Approximate values from a learned model for known or invented materials (not simulated directly).

| Crystal | Theory | Interfacial energy per unit area (γ_int) [J m⁻²] |
|---|---|---|
| PtCoO2 on Si(111) | ML-r2SCAN | -5.04 |
| CoZn13 on InGaP2(001) | ML-r2SCAN | 0.60 |
| diamond (100) contacted by Rh₂P | ML-r2SCAN | 4.36 |
| PdH on ZnO(0001) | ML-r2SCAN | 0.43 |
| NiAs2 on InAs(001) | ML-r2SCAN | 1.01 |
| GaN (0001) contacted by Sc₅Si₃ | ML-r2SCAN | -0.60 |
| ZrZn on AlGaSb2(001) | ML-r2SCAN | 0.29 |
| Si (111) contacted by Re₂P | ML-r2SCAN | 1.14 |
| InGaAs₂ (110) contacted by CaSi | ML-r2SCAN | -0.54 |
| Ti2Ga on SiGe(001) | ML-r2SCAN | 0.39 |
| BeTe (110) contacted by Ni₃Si | ML-r2SCAN | 1.51 |
| N-terminated diamond (100) contacted by ScPd₃ | ML-r2SCAN | 2.98 |
| GaAs (110) contacted by Er₂Pt | ML-r2SCAN | -0.90 |
| VN on AlGaAs2(001) | ML-r2SCAN | 0.76 |
| PtIn2 on Si(110) | ML-r2SCAN | 0.77 |
| Ge (100) contacted by Mo₃Si | ML-r2SCAN | 1.52 |
| InGaP₂ (001) contacted by MoB | ML-r2SCAN | 1.54 |
| AlGaAs₂ (001) contacted by TiAl₂ | ML-r2SCAN | 0.89 |
| InGaAs₂ (001) contacted by Nb₃Sn | ML-r2SCAN | 0.36 |
| V3Ir on AlAs(110) | ML-r2SCAN | 1.43 |
| HfSn on GaAs(110) | ML-r2SCAN | 0.27 |
| OsB2 on SiGe(001) | ML-r2SCAN | 1.44 |
| 3C-SiC (100) contacted by MoN | ML-r2SCAN | -2.61 |
| Si (111) contacted by FeGe, with Sn segregated at the interface | ML-r2SCAN | 1.12 |
| CdSe (0001̄) contacted by Lu | ML-r2SCAN | -2.81 |
| 3C-SiC (110) contacted by CaSi | ML-r2SCAN | 1.97 |
| BeTe (001) contacted by NbGe₂ | ML-r2SCAN | 1.23 |
| GaAs (100) contacted by ScIr₂ | ML-r2SCAN | 0.41 |
| InAlAs₂ (001) contacted by YZn | ML-r2SCAN | -1.20 |
| ScGa2 on InGaP2(001) | ML-r2SCAN | 0.12 |
| AlGaAs₂ (001) contacted by Hf₅Ge₃ | ML-r2SCAN | 0.42 |
| Si (100) contacted by Nb₃In, with Sc segregated at the interface | ML-r2SCAN | 0.08 |